Machine-learning estimates, not calculations

Q: What does estimated r²SCAN+rVV10 give for trigonal SiO2 (10-11) covered by V (110) (remark: this method failed a lab check: work of separation)?
A: The work per unit area to separate the interface into two free surfaces is 3.2 J m-2.

Task: estimate the estimated r²SCAN+rVV10 result for Cr (110) on a NaTaO3 (010) substrate (remark: this method failed a lab check: a work of adhesion's change between two substrates).
Answer: reversible work per unit area to separate the interface into two free surfaces 0.8 J m-2

Task: estimate the estimated r²SCAN+rVV10 result for Pnma Pd3B(010) on Fd-3m LaPt2(111).
Answer: work per unit area to separate the interface into two free surfaces 3.4 J m-2

Task: estimate the estimated r²SCAN+rVV10 result for BP (110) covered by Zr5Si3 (10-10) (remark: this method failed a lab check: work of separation).
Answer: work per unit area to separate the interface into two free surfaces 3.6 J m-2

Q: What does estimated r²SCAN+rVV10 give for Zn (0001) on a corundum-type Al2O3 (01−12) substrate (remark: this method failed a lab check: a work of adhesion's change between two substrates)?
A: The reversible work per unit area to separate the interface into two free surfaces is 0.7 J m-2.

Q: What does estimated r²SCAN+rVV10 give for cubic GaN (110) covered by PdS (101)?
A: The work per unit area to separate the interface into two free surfaces is 1.2 J m-2.

Task: estimate the estimated r²SCAN+rVV10 result for TaRuSb (110) covered by InN (11-20).
Answer: work per unit area to separate the interface into two free surfaces 2.4 J m-2

Q: What does estimated r²SCAN+rVV10 give for SrCaGe (100) covered by ZrRu (110) (remark: this method failed a lab check: work of separation)?
A: The work per unit area to separate the interface into two free surfaces is 1.6 J m-2.

Q: What does estimated r²SCAN+rVV10 give for Im-3m Li(110) on I4/mcm Nb5Ge3(211)?
A: The work per unit area to separate the interface into two free surfaces is 2 J m-2.

Q: What does estimated r²SCAN+rVV10 give for La3TaO7 (001) covered by Rh (110) (remark: this method failed a lab check: work of separation)?
A: The work per unit area to separate the interface into two free surfaces is 2.2 J m-2.

Task: estimate the estimated r²SCAN+rVV10 result for Tl (0001) on a B-terminated Mo2B (001) substrate (remark: this method has passed no lab check, and failed one on pairs that react).
Answer: reversible work per unit area to separate the interface into two free surfaces 1.6 J m-2

Task: estimate the estimated r²SCAN+rVV10 result for TaP (103) covered by Mo2B (001).
Answer: work per unit area to separate the interface into two free surfaces 4.2 J m-2

Q: What does estimated r²SCAN+rVV10 give for P63/mcm Ti5Si3(0001) on P6/mmm YGa2(11-20)?
A: The work per unit area to separate the interface into two free surfaces is 3 J m-2.

Q: What does estimated r²SCAN+rVV10 give for Nb2C (100) covered by TaB (010)?
A: The work per unit area to separate the interface into two free surfaces is 5.5 J m-2.

Q: What does estimated r²SCAN+rVV10 give for RbF (100) covered by Ge (110)?
A: The work per unit area to separate the interface into two free surfaces is 0.2 J m-2.

Q: What does estimated r²SCAN+rVV10 give for Pd (111) on a TaSi2 (10−11) substrate (remark: this method has passed no lab check, and failed one on pairs that react)?
A: The reversible work per unit area to separate the interface into two free surfaces is 4.3 J m-2.

Q: What does estimated r²SCAN+rVV10 give for P63/mmc Sm(0001) on P-3m1 ThCu2P2(0001) (remark: this method failed a lab check: work of separation)?
A: The work per unit area to separate the interface into two free surfaces is 2.5 J m-2.

Q: What does estimated r²SCAN+rVV10 give for Ti3AlC (100) covered by PtCoO2 (01-12)?
A: The work per unit area to separate the interface into two free surfaces is 3.6 J m-2.

Task: estimate the estimated r²SCAN+rVV10 result for hexagonal Co (0001) covered by PdTe2 (0001).
Answer: work per unit area to separate the interface into two free surfaces 2 J m-2

Q: What does estimated r²SCAN+rVV10 give for rhombohedral GeTe (11-20) covered by fcc Co (100) (remark: this method failed a lab check: work of separation)?
A: The work per unit area to separate the interface into two free surfaces is 2.2 J m-2.

Task: estimate the estimated r²SCAN+rVV10 result for CoGe (100) covered by Pd4Se (001).
Answer: work per unit area to separate the interface into two free surfaces 3.6 J m-2

Task: estimate the estimated r²SCAN+rVV10 result for SmSF (001) covered by Au (111) (remark: this method failed a lab check: work of separation).
Answer: work per unit area to separate the interface into two free surfaces 0.8 J m-2

Task: estimate the estimated r²SCAN+rVV10 result for V (110) on an Y-terminated YB2 (11−21) substrate (remark: this method has passed no lab check, and failed one on pairs that react).
Answer: reversible work per unit area to separate the interface into two free surfaces 2.6 J m-2

Q: What does estimated r²SCAN+rVV10 give for Cu3Ge (001) covered by BaNb4O6 (001)?
A: The work per unit area to separate the interface into two free surfaces is 1.1 J m-2.

Task: estimate the estimated r²SCAN+rVV10 result for NdSe2 (100) covered by ThOS (001).
Answer: work per unit area to separate the interface into two free surfaces 0.4 J m-2

Q: What does estimated r²SCAN+rVV10 give for Tl2PtCl6 (110) covered by Ta3Al2C (110) (remark: this method failed a lab check: work of separation)?
A: The work per unit area to separate the interface into two free surfaces is 1.7 J m-2.

Q: What does estimated r²SCAN+rVV10 give for tetragonal ZrO2 (101) covered by NdMg2 (111) (remark: this method failed a lab check: work of separation)?
A: The work per unit area to separate the interface into two free surfaces is 1.5 J m-2.

Task: estimate the estimated r²SCAN+rVV10 result for InP (110) covered by Cu2HgSiTe4 (110).
Answer: work per unit area to separate the interface into two free surfaces 0.8 J m-2

Q: What does estimated r²SCAN+rVV10 give for Zr5Te6 (10-10) covered by Rh (111)?
A: The work per unit area to separate the interface into two free surfaces is 2.9 J m-2.

Task: estimate the estimated r²SCAN+rVV10 result for W2B (211) covered by cubic La (100).
Answer: work per unit area to separate the interface into two free surfaces 3.4 J m-2

Q: What does estimated r²SCAN+rVV10 give for Pm-3m Ni3Ge(110) on Pm-3m ScAl3(110)?
A: The work per unit area to separate the interface into two free surfaces is 4.3 J m-2.

Task: estimate the estimated r²SCAN+rVV10 result for ZnGeP2 (110) covered by TiC (100) (remark: this method failed a lab check: work of separation).
Answer: work per unit area to separate the interface into two free surfaces 1.1 J m-2